Neural-network predictions for materials that may not exist

amorphous ZrO₂ covered by crystalline HfWC₂ by ML-DFT (r2SCAN) (remark: a learned potential made the glass) => unrelaxed work of separation 2.2 J/m²
amorphous SiO₂ covered by AlHf by ML-DFT (r2SCAN) (remark: a learned potential made the glass) => unrelaxed work of separation 1.6 J/m²
amorphous Al₂O₃ covered by crystalline WZr by ML-DFT (r2SCAN) (remark: a learned potential made the glass) => unrelaxed work of separation 3.7 J/m²
amorphous HfSiO₄ covered by Be₃Ti by ML-DFT (r2SCAN) (remark: a learned potential made the glass) => unrelaxed work of separation 2.5 J/m²
IrSi on amorphous HfO2 with 2 O/nm² between them by ML-DFT (r2SCAN) (remark: a learned potential made the glass) => unrelaxed work of separation 2.9 J/m²
amorphous Al₂O₃ covered by crystalline CoZrN₂, with 2 interfacial O atoms per nm² by ML-DFT (r2SCAN) (remark: a learned potential made the glass) => unrelaxed work of separation 2.9 J/m²
amorphous Al₂O₃ covered by largely disordered ZrTi by ML-DFT (r2SCAN) (remark: a learned potential made the glass) => unrelaxed work of separation 4.3 J/m²
amorphous Al₂O₃ covered by CuTa, with 7 interfacial O atoms per nm² by ML-DFT (r2SCAN) (remark: a learned potential made the glass) => unrelaxed work of separation 2.4 J/m²
amorphous ZrO₂ covered by Ti₃La, with 7 interfacial O atoms per nm² by ML-DFT (r2SCAN) (remark: a learned potential made the glass) => unrelaxed work of separation 3.5 J/m²
amorphous HfO₂ covered by largely disordered IrTi, with 7 interfacial O atoms per nm² by ML-DFT (r2SCAN) (remark: a learned potential made the glass) => unrelaxed work of separation 3.9 J/m²
amorphous HfSiO₄ covered by crystalline WZrC₂, with 2 interfacial O atoms per nm² by ML-DFT (r2SCAN) (remark: a learned potential made the glass) => unrelaxed work of separation 2.1 J/m²
AgW on amorphous ZrO2 by ML-DFT (r2SCAN) (remark: a learned potential made the glass) => unrelaxed work of separation 0.9 J/m²
Sb3Si on amorphous HfO2 by ML-DFT (r2SCAN) (remark: a learned potential made the glass) => unrelaxed work of separation 0.5 J/m²
amorphous ZrO₂ covered by PdPt, with 7 interfacial O atoms per nm² by ML-DFT (r2SCAN) (remark: a learned potential made the glass) => unrelaxed work of separation 2.0 J/m²
amorphous HfSiO₄ covered by largely disordered PtTi by ML-DFT (r2SCAN) (remark: a learned potential made the glass) => unrelaxed work of separation 2.8 J/m²
amorphous ZrO₂ covered by crystalline PtC by ML-DFT (r2SCAN) (remark: a learned potential made the glass) => unrelaxed work of separation 1.9 J/m²
amorphous HfO₂ covered by Sr₃Fe by ML-DFT (r2SCAN) (remark: a learned potential made the glass) => unrelaxed work of separation 2.6 J/m²
amorphous Al₂O₃ covered by largely disordered Y₃Ru, with 7 interfacial O atoms per nm² by ML-DFT (r2SCAN) (remark: a learned potential made the glass) => unrelaxed work of separation 3.2 J/m²
PdPb on amorphous HfO2 by ML-DFT (r2SCAN) (remark: a learned potential made the glass) => unrelaxed work of separation 0.2 J/m²
amorphous Al₂O₃ covered by crystalline Tm, with 2 interfacial O atoms per nm² by ML-DFT (r2SCAN) (remark: a learned potential made the glass) => unrelaxed work of separation 4.6 J/m²
amorphous HfO₂ covered by crystalline Mo₃WN₄, with 4.5 interfacial O atoms per nm² by ML-DFT (r2SCAN) (remark: a learned potential made the glass) => unrelaxed work of separation 3.8 J/m²
crystalline Ni3Al on amorphous Al2O3 by ML-DFT (r2SCAN) (remark: a learned potential made the glass) => unrelaxed work of separation 1.5 J/m²
amorphous Al₂O₃ covered by Zr₃Mo, with 2 interfacial O atoms per nm² by ML-DFT (r2SCAN) (remark: a learned potential made the glass) => unrelaxed work of separation 3.2 J/m²
amorphous HfO₂ covered by Al₃Ru by ML-DFT (r2SCAN) (remark: a learned potential made the glass) => unrelaxed work of separation 2.1 J/m²